Estimates for ideal, clean interfaces

zinc silicon arsenide (110) [I-42d] with a PrPt₂(110) [Fd-3m] overlayer by surrogate r²SCAN+rVV10 (remark: this method failed a lab check: work of separation) → work of separation 2 J/m²
nickel antimonide (10-10) [P6₃/mmc] with an YNi₂(100) [Fd-3m] overlayer by surrogate r²SCAN+rVV10 → work of separation 2.6 J/m²
rubidium calcium fluoride (100) [Pm-3m] with an Ag₂BaSnS₄(001) [I222] overlayer by surrogate r²SCAN+rVV10 → work of separation 0.4 J/m²
vanadium aluminum carbide (0001) [P6₃/mmc] with a CoPt(101) [P4/mmm] overlayer by surrogate r²SCAN+rVV10 → work of separation 5.2 J/m²
cadmium silicon arsenide (110) [I-42d] with a Cu₃Sn(001) [Pmmn] overlayer by surrogate r²SCAN+rVV10 (remark: this method failed a lab check: work of separation) → work of separation 1.2 J/m²
beryllium aluminate (100) [Pnma] with a Ta₃AlC₂(0001) [P6₃/mmc] overlayer by surrogate r²SCAN+rVV10 (remark: this method failed a lab check: work of separation) → work of separation 2.4 J/m²
nickel monoboride (010) [Cmcm] with a Ti₃B₄(001) [Immm] overlayer by surrogate r²SCAN+rVV10 → work of separation 3.4 J/m²
calcium(001) on a MoSi-terminated trimolybdenum silicide (001) substrate by surrogate r²SCAN+rVV10 (remark: this method has passed no lab check, and failed one on pairs that react) → work of separation 2.2 J/m²
YCuO₂(10-10) [P6₃/mmc] with a palladium monosilicide (011) [Pnma] overlayer by surrogate r²SCAN+rVV10 (remark: this method failed a lab check: work of separation) → work of separation 1.6 J/m²
cadmium selenide (11-20) [P6₃mc] with an YCo₅(10-10) [P6/mmm] overlayer by surrogate r²SCAN+rVV10 (remark: this method failed a lab check: work of separation) → work of separation 1.7 J/m²
magnesium cyanamide (01-12) [R-3m] with a Ba₃P₁₄(010) [P2₁/c] overlayer by surrogate r²SCAN+rVV10 → work of separation 0.4 J/m²
YZn(111) [Pm-3m] with a zinc(0001) [P6₃/mmc] overlayer by surrogate r²SCAN+rVV10 → work of separation 2.2 J/m²
gadolinium scandate (001) [Pnma] with a zinc selenide (110) [F-43m] overlayer by surrogate r²SCAN+rVV10 → work of separation 1.3 J/m²
I4/m Ti5Se4(100) on P6/mmm YSi2(11-20) by surrogate r²SCAN+rVV10 → work of separation 0.7 J/m²
niobium-germanium(111) [Pm-3n] with a thulium(0001) [P6₃/mmc] overlayer by surrogate r²SCAN+rVV10 → work of separation 3.2 J/m²
Pm-3m HoTl(100) on P63/mcm Ti5Si3(0001) by surrogate r²SCAN+rVV10 → work of separation 3.1 J/m²